Machine-learning estimates, not calculations

orthorhombic Zr2Se(100)/cubic ZrB12(110) stack
functional: estimated r2SCAN+rVV10
work of interfacial separation: 2.8 J m-2

Pnnm RuAs2(010) on I-42d SiO2(110)
functional: estimated r2SCAN+rVV10
work of interfacial separation: 0.9 J m-2

cubic SrPd2(111)/cubic TiIr3(111) stack
functional: estimated r2SCAN+rVV10
work of interfacial separation: 3 J m-2

MoC(10−11) (tungsten carbide type) with an Y(0001) overlayer
functional: estimated r2SCAN+rVV10
remark: this method has passed no lab check, and failed one on pairs that react
work of separation (WoS): 3.4 J m-2

Pm-3n Mo3Si(100) on Fm-3m Ba2MgWO6(110)
functional: estimated r2SCAN+rVV10
remark: this method failed a lab check: work of separation
work of interfacial separation: 1.4 J m-2

rhombohedral CaCN2(01-12)/rhombohedral CuGaO2(01-12) stack
functional: estimated r2SCAN+rVV10
work of interfacial separation: 0.8 J m-2

Tl(0001) on NiSi2(110) (fluorite structure)
functional: estimated r2SCAN+rVV10
remark: this method has passed no lab check, and failed one on pairs that react
work of separation (WoS): 1.2 J m-2

cubic Ta3Al2C(100)/B1 NaH(100) stack
functional: estimated r2SCAN+rVV10
remark: this method failed a lab check: work of separation
work of interfacial separation: 1.3 J m-2

tetragonal FeGa3(001)/cubic CaS(100) stack
functional: estimated r2SCAN+rVV10
work of interfacial separation: 0.6 J m-2

Fm-3m HoTe(100) on P6/mmm TaB2(0001)
functional: estimated r2SCAN+rVV10
work of interfacial separation: 2.3 J m-2

orthorhombic FeAl3Si2(001)/tetragonal LaOCl(001) stack
functional: estimated r2SCAN+rVV10
remark: this method failed a lab check: work of separation
work of interfacial separation: 0.4 J m-2

monoclinic Pd5B2(100)/3C-Ag(100) stack
functional: estimated r2SCAN+rVV10
work of interfacial separation: 2.5 J m-2

P213 RhSi(110) on Pnnm InS(010)
functional: estimated r2SCAN+rVV10
remark: this method failed a lab check: work of separation
work of interfacial separation: 1.3 J m-2

rhombohedral Zr3O(10-11)/tetragonal CoSn2(101) stack
functional: estimated r2SCAN+rVV10
work of interfacial separation: 2.6 J m-2

RuAl(110) on NaTaO3(001) (orthorhombic perovskite structure)
functional: estimated r2SCAN+rVV10
remark: this method failed a lab check: a work of adhesion's change between two substrates
work of separation (WoS): 1.4 J m-2

R-3m PtTe(0001) on R-3c Al2O3(0001)
functional: estimated r2SCAN+rVV10
remark: this method failed a lab check: work of separation
work of interfacial separation: 0.5 J m-2

Fd-3m ZrMo2(111) on Im-3m Nb(111)
functional: estimated r2SCAN+rVV10
work of interfacial separation: 5.1 J m-2

CsCl-type TiRe(100)/hexagonal Pt2Ge(10-10) stack
functional: estimated r2SCAN+rVV10
work of interfacial separation: 4.8 J m-2

orthorhombic RuAs2(001)/trigonal BaMg2Sb2(0001) stack
functional: estimated r2SCAN+rVV10
work of interfacial separation: 1.4 J m-2

hexagonal WN(10-10)/hexagonal WC(11-20) stack
functional: estimated r2SCAN+rVV10
work of interfacial separation: 3.4 J m-2

monoclinic ZrTe3(001)/cubic HfO2(110) stack
functional: estimated r2SCAN+rVV10
remark: this method failed a lab check: work of separation
work of interfacial separation: 0.5 J m-2

P63/mmc Os(0001) on Pm-3n Nb3Te(100)
functional: estimated r2SCAN+rVV10
work of interfacial separation: 4.4 J m-2

tetragonal TiAl3(112)/hexagonal close-packed Os(10-11) stack
functional: estimated r2SCAN+rVV10
work of interfacial separation: 5.6 J m-2

Fm-3m ThGe(100) on R-3m Bi2GeTe4(0001)
functional: estimated r2SCAN+rVV10
remark: this method failed a lab check: work of separation
work of interfacial separation: 0.8 J m-2

hexagonal SrAg5(0001)/α-CaF2(111) stack
functional: estimated r2SCAN+rVV10
remark: this method failed a lab check: work of separation
work of interfacial separation: 0.6 J m-2

oP10-CrB4(001)/hexagonal Cd(0001) stack
functional: estimated r2SCAN+rVV10
work of interfacial separation: 1.9 J m-2

trigonal Ta2C(01-11)/rhombohedral CaMgC2O6(21-34) stack
functional: estimated r2SCAN+rVV10
remark: this method failed a lab check: work of separation
work of interfacial separation: 1.1 J m-2

cubic PrH2(110)/tetragonal Bi2O2Se(112) stack
functional: estimated r2SCAN+rVV10
remark: this method failed a lab check: work of separation
work of interfacial separation: 1.7 J m-2

cubic PtP2(100)/matlockite-type PbBrF(001) stack
functional: estimated r2SCAN+rVV10
work of interfacial separation: 0.6 J m-2

tetragonal AuI(001)/TiO2(100) (P4_2/mnm) stack
functional: estimated r2SCAN+rVV10
work of interfacial separation: 0.2 J m-2

hexagonal LaGa2(0001)/high-temperature hexagonal BaAl2O4(0001) stack
functional: estimated r2SCAN+rVV10
remark: this method failed a lab check: work of separation
work of interfacial separation: 1.5 J m-2

cubic CoAl(110)/quartz-type AlAsO4(10-12) stack
functional: estimated r2SCAN+rVV10
remark: this method failed a lab check: work of separation
work of interfacial separation: 2.3 J m-2